Estimates from a network trained on simulations for possibly hypothetical materials (not first-principles results):

We ran ML-r2SCAN+U on Ni2VO3(PO4) (C222) and found that its electron effective mass m* is 7 m0.

We ran ML-DFT-r2SCAN on triclinic Cs2NaSi6N9 (P1, no. 1) and found that its electron effective mass m* is 0.6 m0.

We ran ML-r2SCAN+rVV10 on tetragonal SbTaO4 (I41/amd, no. 141) and found that its electron effective mass m* is 1.0 m0.

We ran ML-DFT-r2SCAN on orthorhombic NaTl3Nb4O9(AsO4)2 (Ama2, no. 40) and found that its electron effective mass m* is 1.3 m0.

When monoclinic Ba6Nb2Sn2H12O21 (P21/c, no. 14) is calculated with ML-DFT-r2SCAN, the electron effective mass m* is 2.7 m0.

When triclinic C13H16Ta6S (P-1, no. 2) is calculated with ML-r2SCAN+rVV10, the electron effective mass m* is 4 m0.

We ran ML-DFT-r2SCAN on monoclinic SrSnSiO5 (C2/c, no. 15) and found that its electron effective mass m* is 0.4 m0.

When monoclinic CdGa2S4 (C2/m, no. 12) is calculated with ML-r2SCAN+rVV10, the electron effective mass m* is 0.26 m0.

We ran ML-DFT-r2SCAN on orthorhombic LaPrB2O6 (Imm2, no. 44) and found that its electron effective mass m* is 2.4 m0.

When monoclinic RbFePaTe3 (P21/m, no. 11) is calculated with ML-r2SCAN+rVV10, the electron effective mass m* is 6 m0.

When monoclinic Sr4Y2Zn2Se5S4 (P21/c, no. 14) is calculated with ML-DFT-r2SCAN, the electron effective mass m* is 0.6 m0.

We ran ML-DFT-r2SCAN on trigonal Na3YP2O6 (P-3m1, no. 164) and found that its electron effective mass m* is 1.1 m0.